Estimates for ideal, clean interfaces

ML-estimated r2SCAN+rVV10 run on BaMg2P2(0001) [P-3m1]/Bi2Te2Se(0001) [R-3m] junction finished: work of interfacial separation = 0.6 J m⁻²
ML-estimated r2SCAN+rVV10 run on Fm-3m Yb(111) on Pmmn CuTe(001) finished: work of interfacial separation = 1.4 J m⁻²